Surrogate-model predictions

Within estimated HSE06, Ba occupying one Ti site directly beside a single F interstitial in rutile TiO2 is found to have a binding energy of the -1 complex of 1 eV.

An interstitial Na atom as a nearest neighbour of the P-on-O substitution in monoclinic HfO2 (P21/c) was studied in surrogate HSE06, where its binding energy of the -2 complex equals 0.34 eV.

Within surrogate HSE06, the nearest-neighbour configuration of Bi at a site normally held by C and a single C vacancy in 4H-SiC is found to have a neutral-state association energy of 3.01 eV.

Al on In's site next to interstitial Cu in zinc-blende InP was studied in ML-estimated HSE06, where its binding energy at E_F = the conduction band's bottom equals 0.06 eV.

Na replacing a Ca atom beside B in place of one Ca atom in fluorite CaF2 was studied in ML-estimated HSE06, where its energy lowering upon pairing, B_Ca(-1) + Na_Ca(-1) → B_Ca–Na_Ca(-2) equals -0.14 eV.

Within ML-HSE06, a complex of an extra O atom between lattice sites and Cu at an interstitial site at nearest-neighbour separation in α-quartz SiO2 is found to have a binding energy for all-neutral constituents of 4.77 eV.

Cadmium replacing a magnesium atom beside a C_O substitution in B1 MgO was studied in surrogate HSE06, where its binding energy (positive if they attract) (C_O(+1) + Cd_Mg(0) → C_O–Cd_Mg(+1)) equals 0.72 eV.

A nearest-neighbor pair of an extra, interstitial O atom and Ta at a Zn site in wurtzite ZnO (P63mc) was studied in surrogate HSE06, where its binding energy for E_F pinned at the conduction band's bottom equals 0.68 eV.

Within surrogate HSE06, the Mn interstitial with the I-on-N substitution as its nearest neighbour in wurtzite AlN is found to have a complex binding energy, I_N(0) + Mn_i(0) → I_N–Mn_i(0) of 0.55 eV.

Within ML-predicted HSE06, C on O's site next to a vacancy of Zr in monoclinic ZrO2 is found to have a binding energy associated with C_O(+6) + v_Zr(-4) → C_O–v_Zr(+2) of 6.16 eV.

One W atom in place of a host Sn atom directly beside the Zr-on-Sn substitution in α-SnO (P4/nmm) was studied in ML-HSE06, where its association energy for W_Sn(+1) + Zr_Sn(0) → W_Sn–Zr_Sn(+1) equals 0.06 eV.

F at an interstitial site and a single As atom replacing N side by side in wurtzite GaN was studied in surrogate HSE06, where its complex binding energy for total charge +1 equals 1.21 eV.

The N_As-Ni_Ga pair in zinc-blende GaAs (F-43m) was studied in estimated HSE06, where its association energy for N_As(0) + Ni_Ga(-1) → N_As–Ni_Ga(-1) equals 0.16 eV.

Within surrogate HSE06, a W atom occupying a Zn site paired with a K atom at an interstitial site in ZnTe (F-43m) is found to have a neutral-state association energy of 0.85 eV.

Within estimated HSE06, a complex of Mg in place of one Ga atom and an Y_Ga substitution in β-Ga2O3 is found to have a complex binding energy for total charge -1 of 0.04 eV.

Na at a site normally held by Sr with Sn on the Ti sublattice as its nearest neighbour in tetragonal SrTiO3 was studied in estimated HSE06, where its binding energy of the pair in charge state -1 equals -0.13 eV.

Within estimated HSE06, an extra, interstitial H atom beside Be on the In site in In0.5Ga0.5As, with In and Ga in alternate (001) planes (the real alloy is mostly random) is found to have a binding energy (positive if they attract) (between neutral defects) of 1.38 eV.

Fluorine replacing an oxygen atom paired with tin on the germanium site in rutile GeO2 was studied in ML-predicted HSE06, where its neutral binding energy equals -0.04 eV.

Within ML-HSE06, C on Y's site next to Hf on Y's site in cubic Y2O3 is found to have a binding energy evaluated at mid-gap of 0.42 eV.

Within ML-predicted HSE06, a Se atom occupying an O site paired with Zn replacing a Si atom in zircon-type HfSiO4 is found to have a fixed-charge binding energy for Se_O(+2) + Zn_Si(+1) → Se_O–Zn_Si(+3) of 4.1 eV.

The vanadium interstitial paired with a monovacancy in diamond-cubic Ge (Fd-3m) was studied in ML-HSE06, where its binding energy (v_Ge^2- + vanadium_i^+ -> (v_Ge–vanadium_i)^-, energy released on pairing) equals 2.65 eV.

A complex of the S vacancy and a Li interstitial in bulk 2H-WS2 was studied in estimated HSE06, where its binding energy (Fermi level at mid-gap) equals 0.56 eV.

Within ML-estimated HSE06, the nearest-neighbour configuration of substitutional Zn on the Ga site and the Ba-on-Ga substitution in crystalline InGaZnO4, with Ga and Zn ordered in rows is found to have a binding energy (positive if they attract) (Ba_Ga(-1) + Zn_Ga(-1) → Ba_Ga–Zn_Ga(-2)) of -0.33 eV.

Within ML-estimated HSE06, As substituting for Zn as a nearest neighbour of C at a site normally held by Se in cubic ZnSe is found to have a binding energy associated with As_Zn(+1) + C_Se(-2) → As_Zn–C_Se(-1) of 1.5 eV.